# ML estimates for possibly hypothetical materials (not calculations)

When MnTiSi (P-62m) is calculated with ML-r2SCAN meta-GGA, the bare intraband plasma frequency ħω_p is 2.26 eV.
We ran ML-r2SCAN meta-GGA on cubic ordered W3Ga0.5Al0.5 (Pm-3) and found that its bare intraband plasma frequency ħω_p is 4.85 eV.
We ran ML-r2SCAN meta-GGA on monoclinic Mn3CuNi (C2/c) and found that its bare intraband plasma frequency ħω_p is 2.85 eV.
When rhombohedral Sc8CP3Si4 (R-3m) is calculated with ML-r2SCAN meta-GGA, the bare intraband plasma frequency ħω_p is 3.18 eV.
When tetragonal TiTa4V5 (P4/mmm) is calculated with ML-r2SCAN meta-GGA, the bare intraband plasma frequency ħω_p is 4.52 eV.
We ran ML-r2SCAN meta-GGA on Fe2AuAl3 (P4/mmm) and found that its bare intraband plasma frequency ħω_p is 3.92 eV.
When orthorhombic SnAuGe (Imm2) is calculated with ML-r2SCAN meta-GGA, the bare intraband plasma frequency ħω_p is 6.31 eV.
We ran ML-r2SCAN meta-GGA on Ba3In2Ga (P-3m1) and found that its bare intraband plasma frequency ħω_p is 3.85 eV.
When hexagonal NbNi2 (P6_3/mmc) is calculated with ML-r2SCAN meta-GGA, the bare intraband plasma frequency ħω_p is 2.79 eV.
When monoclinic Tm3NbAg4S10 (P2_1/m) is calculated with ML-r²SCAN+rVV10, the bare intraband plasma frequency ħω_p is 1.59 eV.
We ran ML-r2SCAN meta-GGA on monoclinic Cu2Au2Ge (Cm) and found that its bare intraband plasma frequency ħω_p is 5.88 eV.
We ran ML-r2SCAN meta-GGA on orthorhombic Nb2B3C2 (Cmmm) and found that its bare intraband plasma frequency ħω_p is 5.42 eV.